Estimated by a model fitted to DFT

monoclinic HfO2, rhenium replacing a hafnium atom paired with a Li_i interstitial by ML-HSE06 → Fermi-level-dependent binding energy at mid-gap -0.08 eV